Estimated by a model fitted to DFT

formula	space group	system	functional	remark	result
monoclinic HfO2	P21/c	Li at an interstitial site paired with substitutional Ta on the Hf site at nearest-neighbour distance	surrogate HSE06	shallow levels aren't counted	energy of the +2/+1 transition above the valence band top 4.24 eV
silicon	-	substitutional Sn on the Si sublattice paired with an extra, interstitial Fe atom	estimated HSE06	shallow levels aren't counted	+1/0 ionization level above the VBM 0.79 eV
α-quartz SiO2	-	1NN complex of a single Cd atom replacing Si with a single Be atom replacing Si	ML-estimated HSE06	shallow levels aren't counted	transition level for +1/0 relative to the VBM 0.59 eV
sapphire (Al2O3)	-	C in place of one Al atom paired with interstitial K	ML-predicted HSE06	shallow levels aren't counted	transition level above valence band (+3/+2) 0.29 eV
w-AlN	-	complex of interstitial Fe and Hf occupying one Al site at nearest-neighbour separation	ML-predicted HSE06	shallow levels aren't counted	transition level above valence band (+1/0) 4.62 eV
β-Ga2O3	C2/m	molybdenum at a gallium site paired with substitutional titanium on the gallium sublattice	estimated HSE06	shallow levels aren't counted	location of ε(+1/0) above the valence band edge 3.53 eV
zinc-blende GaAs	-	B_Ga substitution next to strontium substituting for gallium	ML-estimated HSE06	shallow levels aren't counted	location of ε(0/-1) above the valence band edge 0.23 eV
monoclinic ZrO2	-	C occupying one O site adjacent to one Se atom in place of a host O atom	ML-predicted HSE06	shallow levels aren't counted	E(0/-2) − E_VBM 3.46 eV
HfZrO4	Pc	single Sr atom replacing Hf and one P atom in place of a host Hf atom on neighbouring sites, an ordered alloy	ML-estimated HSE06	shallow levels aren't counted	+1/-1 level relative to the VBM 1.31 eV
HfSiO4	I41/amd	complex of substitutional lanthanum on the hafnium sublattice and substitutional magnesium on the silicon sublattice	surrogate HSE06	shallow levels aren't counted	transition level above valence band (+1/0) 0.49 eV
wurtzite GaN	P63mc	nearest-neighbour pair of Mn substituting for Ga and Y on the Ga sublattice	surrogate HSE06	shallow levels aren't counted	0/-1 level, VBM-referenced 1.76 eV